Estimated by a model fitted to DFT

Task: estimate the ML-estimated HSE06 result for F on O's site next to interstitial Na in monoclinic HfO2 [P21/c] (remark: shallow levels aren't counted).
Answer: ε(2+/0) − E_v 5.08 eV

Task: estimate the ML-estimated HSE06 result for a zirconium–titanium defect pair (Zr(Si)–Ti(Si)) in beta-Si3N4 [P63/m].
Answer: complex binding energy (neutral defects, energy released on pairing) 0.09 eV

Q: What does estimated r2SCAN give for chromium diffusing interstitially in zincblende BAs (charge state +3)?
A: The migration barrier is 2.13 eV.

Task: estimate the estimated HSE06 result for As on S's site next to Ga on Mo's site in 2H-MoS2 [P63/mmc] (remark: shallow levels aren't counted).
Answer: ε(1+/0) − E_v 0.09 eV

Q: What does ML-HSE06 give for an oxygen–oxygen defect pair (O(i)–O(N)) in wurtzite AlN?
A: The complex binding energy (neutral defects, energy released on pairing) is 3.3 eV.

Q: What does estimated HSE06 give for a sulfur–manganese defect pair (S(O)–Mn(Zn)) in wurtzite ZnO?
A: The complex binding energy ((Mn(Zn)-S(O))⁰ from Mn(Zn)⁰ + S(O)⁰, energy released on pairing) is 0.13 eV.

Q: What does surrogate r2SCAN give for palladium diffusing interstitially in zincblende ZnTe (charge state 0)?
A: The migration barrier is 0.39 eV.

Q: What does ML-HSE06 give for a nitrogen–nitrogen defect pair (N(i)–N(O)) in ceria (CeO2)?
A: The complex binding energy (neutral defects, energy released on pairing) is 1.54 eV.

Task: estimate the surrogate HSE06 result for a defect pair of vanadium at an interstitial site and oxygen at an interstitial site in cubic diamond (C) (remark: shallow levels aren't counted).
Answer: ε(2+/1+) − E_v 1.47 eV

Task: estimate the estimated HSE06 result for a vacancy–strontium defect pair (V(W)–Sr(W)) in 2H-WS2 [P63/mmc] (remark: shallow levels aren't counted).
Answer: ε(1-/2-) − E_v 0.94 eV

Q: What does ML-r2SCAN give for silver diffusing interstitially in ordered ferroelectric Hf0.5Zr0.5O2 (charge state 0)?
A: The migration barrier is 1.18 eV.

Q: What does ML-HSE06 give for C on In's site next to O on P's site in zinc-blende InP [F-43m] (remark: shallow levels aren't counted)?
A: The ε(2+/1+) − E_v is 0.82 eV.

Task: estimate the surrogate r2SCAN result for antimony diffusing interstitially in rutile GeO2 (charge state +3).
Answer: migration barrier 1.94 eV

Q: What does ML-predicted HSE06 give for interstitial Mn next to interstitial Na in 4H-SiC [P63mc] (remark: shallow levels aren't counted)?
A: The ε(1+/0) − E_v is 2.66 eV.

Q: What does ML-HSE06 give for a magnesium–carbon defect pair (Mg(Al)–C(O)) in rhombohedral perovskite LaAlO3 (remark: shallow levels aren't counted)?
A: The ε(5+/3+) − E_v is 2.13 eV.

Task: estimate the estimated HSE06 result for a manganese–fluorine defect pair (Mn(Zr)–F(O)) in m-ZrO2 (remark: shallow levels aren't counted).
Answer: ε(1-/2-) − E_v 5.11 eV

Q: What does surrogate r2SCAN give for tungsten diffusing interstitially in corundum Al2O3 (charge state +6)?
A: The migration barrier is 4.97 eV.

Q: What does ML-predicted HSE06 give for a sodium–chromium defect pair (Na(i)–Cr(i)) in BN [F-43m] (remark: shallow levels aren't counted)?
A: The E_c − ε(3+/2+) is 4.29 eV.

Task: estimate the surrogate HSE06 result for a phosphorus–nitrogen defect pair (P(O)–N(O)) in alpha-SnO [P4/nmm].
Answer: complex binding energy ((N(O)-P(O))¹⁺ from N(O)¹⁻ + P(O)¹⁻ + 3 h⁺, energy released on pairing) 0.87 eV

Q: What does ML-estimated r2SCAN give for beryllium diffusing interstitially in zincblende ZnS (charge state +2)?
A: The migration barrier is 0.81 eV.

Q: What does ML-estimated HSE06 give for As on Zn's site next to interstitial Ga in InGaZnO4 [P2/m] (an ordered alloy)?
A: The complex binding energy ((As(Zn)-Ga(i))⁰ from As(Zn)¹⁺ + Ga(i)¹⁺ + 2 e⁻, energy released on pairing) is 0.7 eV.

Task: estimate the ML-predicted HSE06 result for a phosphorus–boron defect pair (P(Sc)–B(Sc)) in cubic Sc2O3.
Answer: complex binding energy ((B(Sc)-P(Sc))⁴⁻ from B(Sc)²⁻ + P(Sc)²⁻, energy released on pairing) 1.21 eV

Task: estimate the ML-HSE06 result for an antimony–sulfur defect pair (Sb(Si)–S(O)) in alpha-quartz SiO2 [P3221].
Answer: complex binding energy (neutral defects, energy released on pairing) 1.2 eV

Q: What does ML-predicted HSE06 give for an iron–zinc defect pair (Fe(i)–Zn(Ge)) in zincblende Si0.5Ge0.5 (an ordered alloy)?
A: The complex binding energy ((Zn(Ge)-Fe(i))¹⁻ from Zn(Ge)²⁻ + Fe(i)¹⁺, energy released on pairing) is 0.91 eV.

Task: estimate the estimated r2SCAN result for platinum diffusing interstitially in zincblende ZnSe (charge state +1).
Answer: migration barrier 0.46 eV

Q: What does estimated HSE06 give for a zinc–gallium defect pair (Zn(Ge)–Ga(Ge)) in diamond-cubic Ge [Fd-3m]?
A: The complex binding energy ((Ga(Ge)-Zn(Ge))¹⁻ from Ga(Ge)¹⁻ + Zn(Ge)²⁻ + 2 h⁺, energy released on pairing) is -0.11 eV.

Q: What does surrogate HSE06 give for a fluorine–phosphorus defect pair (F(i)–P(Ga)) in wurtzite GaN (remark: shallow levels aren't counted)?
A: The ε(1+/1-) − E_v is 3.17 eV.

Q: What does ML-estimated HSE06 give for a vacancy–chlorine defect pair (V(In)–Cl(O)) in bixbyite In2O3 [Ia-3]?
A: The complex binding energy ((Cl(O)-V(In))²⁻ from Cl(O)¹⁺ + V(In)³⁻, energy released on pairing) is 2.31 eV.

Q: What does estimated HSE06 give for Ni on Mg's site next to interstitial Li in MgO [Fm-3m] (remark: shallow levels aren't counted)?
A: The ε(2+/1+) − E_v is 0.84 eV.

Q: What does ML-predicted HSE06 give for a hafnium–barium defect pair (Hf(Be)–Ba(Be)) in wurtzite BeO [P63mc] (remark: shallow levels aren't counted)?
A: The ε(3+/2+) − E_v is 0.26 eV.

Q: What does estimated HSE06 give for a defect pair of vanadium at an interstitial site and a substitutional bismuth atom in diamond cubic Si (remark: shallow levels aren't counted)?
A: The ε(1+/0) − E_v is 0.81 eV.

Q: What does surrogate HSE06 give for a vacancy of O next to interstitial K in beta-Ga2O3 [C2/m]?
A: The complex binding energy ((V(O)-K(i))³⁺ from V(O)²⁺ + K(i)¹⁺, energy released on pairing) is -0.49 eV.